Estimates from a network trained on simulations (not calculations):

Task: estimate the ML-r2SCAN result for Co2MgO4 (Pnma).
Answer: low-frequency dielectric constant 13

Task: estimate the ML-r²SCAN and r²SCAN+rVV10 result for ordered AlSb0.5P0.5 (P-4m2).
Answer: low-frequency dielectric constant 11

Q: What does ML-PBEsol+U give for RuFeCuO5 (P-1)?
A: The low-frequency dielectric constant is 30.

Q: What does ML-r²SCAN and r²SCAN+rVV10 give for UH18C15O9 (P21)?
A: The low-frequency dielectric constant is 4.2.

Q: What does ML-r2SCAN give for Zn2NI (Pnma)?
A: The low-frequency dielectric constant is 20.

Task: estimate the ML-r2SCAN result for C12H16B2Mg (P21/c).
Answer: low-frequency dielectric constant 3.8

Q: What does ML-r2SCAN give for Mn7HfO16 (Cm)?
A: The low-frequency dielectric constant is 17.

Q: What does ML-r²SCAN and r²SCAN+rVV10 give for SrSb2Te4 (C2/c)?
A: The low-frequency dielectric constant is 30.